Machine-learning estimates, not calculations

{"formula": "wurtzite GaN", "case": "C–Ca defect pair (C_N–Ca_Ga)", "xc": "ML-predicted HSE", "remark": "shallow levels aren't counted", "(4+/2+) transition level above the valence band [eV]": 0.62}
{"formula": "β-Si3N4", "case": "Ga–Zr defect pair (Ga_Si–Zr_Si)", "xc": "ML-estimated HSE", "remark": "shallow levels aren't counted", "(2-/3-) triple acceptor level above the valence band [eV]": 5.51}